Estimated by a model fitted to DFT

I4/mcm CuAl₂(101)/R3̄m Ba₃Nb₂O₈(011̄2) interface by estimated r²SCAN+rVV10 (remark: this method failed a lab check: work of separation) => work of separation W_sep 0.9 J/m2
P6₃/mmc Ru(101̄1)/Fd3̄m Ge(110) interface by estimated r²SCAN+rVV10 (remark: this method failed a lab check: work of separation) => work of separation W_sep 3.9 J/m2
Sc(0001) on Ta-ended Ta2N(10−11) (ε-Fe2N structure) by estimated r²SCAN+rVV10 (remark: this method has passed no lab check, and failed one on pairs that react) => work of separation W_sep 4 J/m2
Pm3̄m Sc₃InN(111)/Pmmn Cu₃Sn(021) interface by estimated r²SCAN+rVV10 => work of separation W_sep 2.7 J/m2
P63/mmc Re(10-10) on I4/mmm Sr2TiO4(001) by estimated r²SCAN+rVV10 (remark: this method failed a lab check: work of separation) => work of separation W_sep 1.3 J/m2
Ce(001)/Mo-terminated MoB₂(0001) (rhombohedral MoB₂ structure) interface by estimated r²SCAN+rVV10 (remark: this method has passed no lab check, and failed one on pairs that react) => work of separation W_sep 3.2 J/m2
P63mc InN(11-20) on R3m GeTe(11-20) by estimated r²SCAN+rVV10 => work of separation W_sep 1 J/m2
Immm Rb₂PtS₂(001)/Fm3̄m SrTe(100) interface by estimated r²SCAN+rVV10 => work of separation W_sep 0.2 J/m2
Immm LiC(011)/Pbca HfO₂(010) interface by estimated r²SCAN+rVV10 => work of separation W_sep 1.5 J/m2
P4/mbm Nb3Si2(111) on I4/mmm Hf3Te2(001) by estimated r²SCAN+rVV10 => work of separation W_sep 1.1 J/m2
Pm3̄m UO₃(110)/F4̄3m BAs(110) interface by estimated r²SCAN+rVV10 => work of separation W_sep 1.4 J/m2
Fm3̄m Ca(111)/P6/mmm FeSn(202̄1) interface by estimated r²SCAN+rVV10 => work of separation W_sep 1.9 J/m2
I4/mcm Ir₃Si(001)/Fm3̄m Rh(100) interface by estimated r²SCAN+rVV10 => work of separation W_sep 6.1 J/m2
Fm-3m Pt(111) on Pnnm OsAs2(010) by estimated r²SCAN+rVV10 (remark: this method failed a lab check: work of separation) => work of separation W_sep 3 J/m2
Fdd2 Sr₃As₄(010)/F4̄3m AlP(100) interface by estimated r²SCAN+rVV10 => work of separation W_sep 1.2 J/m2
P63/mmc TaS2(0001) on Fm-3m Ir(111) by estimated r²SCAN+rVV10 => work of separation W_sep 1.7 J/m2
P-6m2 MoP(10-11) on I41md NbP(001) by estimated r²SCAN+rVV10 => work of separation W_sep 4.3 J/m2
Pnnm RuP₂(101)/P2₁3 ZrOS(100) interface by estimated r²SCAN+rVV10 => work of separation W_sep 2 J/m2
Pm3̄m ZrRu(100)/I4/mmm WSi₂(101) interface by estimated r²SCAN+rVV10 => work of separation W_sep 5 J/m2
Pmmn Cu₃Al(100)/Pm3̄m AuZn(100) interface by estimated r²SCAN+rVV10 => work of separation W_sep 2.7 J/m2
Pm-3m LaMg(111) on P63/mmc K3As(0001) by estimated r²SCAN+rVV10 (remark: this method failed a lab check: work of separation) => work of separation W_sep 1.1 J/m2
Fm3̄m Rh(111)/P6₃/mmc AlTi₄N₃(0001) interface by estimated r²SCAN+rVV10 => work of separation W_sep 6.3 J/m2
P6₃/mmc Mo₂GaC(0001)/R3̄m Cs₂O(0001) interface by estimated r²SCAN+rVV10 (remark: this method failed a lab check: work of separation) => work of separation W_sep 0.5 J/m2
P6₃/mmc Be(0001)/P4/nmm LaSF(001) interface by estimated r²SCAN+rVV10 (remark: this method failed a lab check: work of separation) => work of separation W_sep 0.7 J/m2
P4̄m2 Si₃Ge(112) [diamond structure (110)]/Pbca ZnAs(010) interface by estimated r²SCAN+rVV10 => work of separation W_sep 2 J/m2
Pnma Cr₃C₂(001)/Pnma Co₂Si(100) interface by estimated r²SCAN+rVV10 => work of separation W_sep 5.1 J/m2
Pm3̄m RuAl(100)/Pm3̄m ThRh₃(111) interface by estimated r²SCAN+rVV10 => work of separation W_sep 4.4 J/m2
Sb(0001)/Si-terminated Mo₅Si₃(110) (W5Si3 structure) interface by estimated r²SCAN+rVV10 (remark: this method has passed no lab check, and failed one on pairs that react) => work of separation W_sep 1 J/m2
Pm3̄m NdZn(111)/P4₂/mnm CoGa₃(001) interface by estimated r²SCAN+rVV10 => work of separation W_sep 2.7 J/m2
Ni(001)/CaWO₄(001) (scheelite structure) interface by estimated r²SCAN+rVV10 (remark: this method failed a lab check: a work of adhesion's change between two substrates) => work of separation W_sep 1.2 J/m2
P6₃/mmc CuAlO₂(101̄0)/Pm3̄m SrTiO₃(100) interface by estimated r²SCAN+rVV10 => work of separation W_sep 0.9 J/m2
Pm3̄m MgPd(111)/R3̄m YOF(0001) interface by estimated r²SCAN+rVV10 (remark: this method failed a lab check: work of separation) => work of separation W_sep 0.5 J/m2